Neural-network predictions for known or invented materials.

## trigonal HfS2(0001) with a cubic Ir(100) overlayer
ML-r2SCAN+rVV10 with HSE06 band edges results
remark: this method failed a lab check
n-type SBH: 0.33 eV

## orthorhombic CaZrO3(010) with an orthorhombic IrGe(011) overlayer
ML-r2SCAN+rVV10 with HSE06 band edges results
remark: this method failed a lab check
n-type SBH: 2.08 eV

## orthorhombic Bi2S3(100) with an orthorhombic Cu2GeTe3(010) overlayer
ML-r2SCAN+rVV10 with HSE06 band edges results
remark: this method failed a lab check
n-type SBH: -0.05 eV

## P6/mmm SrAg5(0001) on R-3m B6P(0001)
ML-r2SCAN+rVV10 with HSE06 band edges results
remark: this method failed a lab check
n-type SBH: 1.45 eV